Surrogate-model predictions

According to ML-estimated r2SCAN+rVV10, the fcc Pd(100)/α2-Ti3Al(20-21) interface has an ideal work of separation (W_sep) of 5.65 J/m². According to ML-estimated r2SCAN+rVV10, the rhombohedral Bi(01-12)/trigonal SiO2(10-11) interface (remark: this method failed a lab check: work of separation) has an ideal work of separation (W_sep) of 1.01 J/m². According to ML-estimated r2SCAN+rVV10, the cubic YSb(100)/orthorhombic LaOS(201) interface (remark: this method failed a lab check: work of separation) has an ideal work of separation (W_sep) of 1 J/m². According to ML-estimated r2SCAN+rVV10, the monoclinic Nb2Se3(10-1)/cubic RbBr(100) interface (remark: this method failed a lab check: work of separation) has an ideal work of separation (W_sep) of 0.29 J/m². At the ML-estimated r2SCAN+rVV10 level, the hexagonal GaN(0001)A/cubic Rb2S(111) interface shows an ideal work of separation (W_sep) of 0.54 J/m². According to ML-estimated r2SCAN+rVV10, the hexagonal Ti2AlC(0001)/rhombohedral NaTmS2(0001) interface (remark: this method failed a lab check: work of separation) has an ideal work of separation (W_sep) of 1.45 J/m². According to ML-estimated r2SCAN+rVV10, CuPd(110) in contact with TiO2(001) (anatase structure) (remark: this method failed a lab check: a work of adhesion's change between two substrates) has a separation work of 1.18 J/m². At the ML-estimated r2SCAN+rVV10 level, the pyrite-type CuS2(100)/cubic ScPt3(100) interface shows an ideal work of separation (W_sep) of 2.44 J/m². According to ML-estimated r2SCAN+rVV10, Ni(111) on Nb-ended NbB2(0001) (aluminium diboride structure) (remark: this method has passed no lab check, and failed one on pairs that react) has a separation work of 5.31 J/m². At the ML-estimated r2SCAN+rVV10 level, the trigonal Co2AlSi2(0001)/bcc Li(100) interface shows an ideal work of separation (W_sep) of 2.58 J/m². At the ML-estimated r2SCAN+rVV10 level, the antiperovskite Ti3InN(110)/perovskite LaLuO3(100) interface (remark: this method failed a lab check: work of separation) shows an ideal work of separation (W_sep) of 2.52 J/m². At the ML-estimated r2SCAN+rVV10 level, the hexagonal SrCuAs(10-10)/cubic CdS(110) interface shows an ideal work of separation (W_sep) of 0.88 J/m². According to ML-estimated r2SCAN+rVV10, the α-CdP2(010)/Ruddlesden-Popper Ba2ZrS4(001) interface has an ideal work of separation (W_sep) of 0.72 J/m². According to ML-estimated r2SCAN+rVV10, the cubic CsBr(110)/rhombohedral Ba3W2O9(01-12) interface has an ideal work of separation (W_sep) of 0.49 J/m². At the ML-estimated r2SCAN+rVV10 level, the rhombohedral LaAlO3(01-12)/orthorhombic MgGeN2(010) interface shows an ideal work of separation (W_sep) of 1.75 J/m². According to ML-estimated r2SCAN+rVV10, the tetragonal Ta3B2(110)/cubic LaNi2(111) interface has an ideal work of separation (W_sep) of 3.45 J/m². According to ML-estimated r2SCAN+rVV10, P4/nmm SrTiN2(001) on I41/amd TiO2(112) has an ideal work of separation (W_sep) of 1.04 J/m². At the ML-estimated r2SCAN+rVV10 level, Pm-3m TmTl(111) on Im-3m Cs(110) shows an ideal work of separation (W_sep) of 0.79 J/m². At the ML-estimated r2SCAN+rVV10 level, P21/m PbTi3O7(100) on Fm-3m CdF2(110) shows an ideal work of separation (W_sep) of 1.23 J/m². According to ML-estimated r2SCAN+rVV10, the MAX-phase Zr2InN(0001)/cubic TbHg(110) interface has an ideal work of separation (W_sep) of 2.81 J/m². According to ML-estimated r2SCAN+rVV10, the 1T-PtTe2(0001)/cubic CrN(100) interface (remark: this method failed a lab check: work of separation) has an ideal work of separation (W_sep) of 0.73 J/m². At the ML-estimated r2SCAN+rVV10 level, the tetragonal MnIr(112)/cubic SrTl(100) interface shows an ideal work of separation (W_sep) of 2.68 J/m². According to ML-estimated r2SCAN+rVV10, the hexagonal WC(10-10)/trirutile MgTa2O6(100) interface (remark: this method failed a lab check: work of separation) has an ideal work of separation (W_sep) of 0.87 J/m². According to ML-estimated r2SCAN+rVV10, Fm-3m HfB12(110) on Fd-3m C(110) (remark: this method failed a lab check: work of separation) has an ideal work of separation (W_sep) of 5.43 J/m².